These calculated values have been blurred a little, so none is exact

| formula | symmetry | system | functional | remark | result |
|---|---|---|---|---|---|
| monoclinic HfO2 | - | Sr atom occupying a Hf site paired with a F_i interstitial | approximate HSE06 | Sr_Hf–F_i(0) can rearrange into a lower defect; the host may rearrange around Sr_Hf–F_i(0); Sr_Hf–F_i can rearrange into a lower defect; the host may rearrange around Sr_Hf(0); the host may rearrange around F_i(0); F_i can rearrange into a lower defect | energy released by the reaction Sr_Hf(0) + F_i(0) → Sr_Hf–F_i(0) 1.83 eV |
| wurtzite AlN | - | Ca on Al's site next to Ge on Al's site | approximate HSE06 | - | binding energy (positive if they attract) (Ca_Al(-1) + Ge_Al(-1) → Ca_Al–Ge_Al(-2)) 0.15 eV |
| A-La2O3 | - | Ge substituting for La paired with substitutional Zr on the La sublattice | approximate HSE06 | Ge_La–Zr_La(0) has rearranged away from the named sites; the host may rearrange around Ge_La–Zr_La(0); a level of Zr_La(0) may be missing | binding energy for all-neutral constituents 2.92 eV |
| 3C-SiC | - | V_Si-H_i complex | approximate HSE06 | v_Si–H_i can rearrange into a lower defect; v_Si can rearrange into a lower defect | energy lowering upon pairing, v_Si(-1) + H_i(+1) → v_Si–H_i(0) 3.96 eV |
| monoclinic ZrO2 | - | Ta_Zr substitutional defect paired with the N_O substitutional defect at nearest-neighbour distance | approximate HSE06 | - | fixed-charge binding energy for N_O(+2) + Ta_Zr(+1) → N_O–Ta_Zr(+3) -0.19 eV |
| wurtzite GaN | - | Li_Ga substitution next to an extra, interstitial Li atom | approximate HSE06 | - | binding energy (positive if they attract) (Li_Ga(-2) + Li_i(+1) → Li_Ga–Li_i(-1)) 1.58 eV |
| hafnon (HfSiO4) | - | vacancy on the Hf sublattice and F substituting for O on neighbouring sites | approximate HSE06 | the host may rearrange around F_O–v_Hf(+1) | reaction energy gain for F_O(+1) + v_Hf(0) → F_O–v_Hf(+1) 1.29 eV |
| α-quartz SiO2 | - | Hf_Si-P_Si complex | approximate HSE06 | - | binding energy in the neutral charge state 0.22 eV |
| MgO | Fm-3m | Na on Mg's site next to Ti on Mg's site | approximate HSE06 | - | charge-neutral pair binding energy 5.28 eV |
| monoclinic Ga2O3 | - | fluorine substituting for oxygen paired with tin replacing a gallium atom | approximate HSE06 | - | binding energy in the neutral charge state -0.2 eV |
| α-Al2O3 | R-3c | Ge at a site normally held by Al adjacent to Ca occupying one Al site | approximate HSE06 | - | reaction energy gain for Ca_Al(+1) + Ge_Al(+1) → Ca_Al–Ge_Al(+2) -0.09 eV |